# Properties predicted by machine learning for materials that may not exist (not calculations)

Calculations on a NaCl-type KI(110)/tetragonal ZnCN2(110) junction with ML-r2SCAN+rVV10 with HSE06 band edges yield a valence band discontinuity ΔEv (positive if higher in KI) of 0.30 eV. Calculations on a rhombohedral BaSiF6(10-10)/triclinic HfZrO4(001) [baddeleyite (001)] junction with ML-r2SCAN+rVV10 with HSE06 band edges yield a valence band discontinuity ΔEv (positive if higher in BaSiF6) of -2.95 eV. Calculations on an orthorhombic LaGaO3(110)/orthorhombic InI(010) junction with ML-r2SCAN+rVV10 with HSE06 band edges yield a valence band discontinuity ΔEv (positive if higher in LaGaO3) of -3.14 eV. With ML-r2SCAN+rVV10 with HSE06 band edges, we obtain for a cubic ZnSe(100)/hexagonal YCuO2(11-20) junction, fit 2 a valence band discontinuity ΔEv (positive if higher in ZnSe) of 0.67 eV. With ML-r2SCAN+rVV10 with HSE06 band edges, we obtain for a hexagonal BeO(10-10)/monoclinic Y2SiO5(10-1) junction a valence band discontinuity ΔEv (positive if higher in BeO) of -0.10 eV. With ML-r2SCAN+rVV10 with HSE06 band edges, we obtain for a cubic MgSe2(100)/ε-GaSe(0001) junction a valence band discontinuity ΔEv (positive if higher in MgSe2) of -0.40 eV. With ML-r2SCAN+rVV10 with HSE06 band edges, we obtain for a cubic BaZrO3(100)/rhombohedral InF3(11-20) junction a valence band discontinuity ΔEv (positive if higher in BaZrO3) of 3.74 eV. With ML-r2SCAN+rVV10 with HSE06 band edges, we obtain for P21/m ZrS3(001) on I-42d CuInS2(101) a valence band discontinuity ΔEv (positive if higher in ZrS3) of -0.89 eV. With ML-r2SCAN+rVV10 with HSE06 band edges, we obtain for a γ-Ca2GeO4(100)/orthorhombic Bi2MoO6(110) junction a valence band discontinuity ΔEv (positive if higher in Ca2GeO4) of -0.38 eV. With ML-r2SCAN+rVV10 with HSE06 band edges, we obtain for a trigonal CdAs2O6(10-10)/cubic InP(110) junction a valence band discontinuity ΔEv (positive if higher in CdAs2O6) of -2.93 eV. With ML-r2SCAN+rVV10 with HSE06 band edges, we obtain for a cuprite Cu2O(110)/tetragonal MgF2(100) junction a valence band discontinuity ΔEv (positive if higher in Cu2O) of 6.08 eV. With ML-r2SCAN+rVV10 with HSE06 band edges, we obtain for a tetragonal RbAgO(100)/rhombohedral B(10-11) junction a valence band discontinuity ΔEv (positive if higher in RbAgO) of -1.60 eV. Calculations on Fm-3m BaF2(111) on P63/mmc MoTe2(0001) with ML-r2SCAN+rVV10 with HSE06 band edges yield a valence band discontinuity ΔEv (positive if higher in BaF2) of -4.02 eV. Calculations on a tetragonal AlInAs2(001) [zincblende (100)]/rhombohedral CdCN2(11-20) junction, fit 3 with ML-r2SCAN+rVV10 with HSE06 band edges yield a valence band discontinuity ΔEv (positive if higher in AlInAs2) of 1.15 eV. Calculations on an orthorhombic Si2N2O(010)/cubic GaAs(111)B junction with ML-r2SCAN+rVV10 with HSE06 band edges yield a valence band discontinuity ΔEv (positive if higher in Si2N2O) of -1.85 eV. Calculations on a monoclinic MgV2O6(001)/orthorhombic SiSe2(010) junction with ML-r2SCAN+rVV10 with HSE06 band edges yield a valence band discontinuity ΔEv (positive if higher in MgV2O6) of -1.54 eV.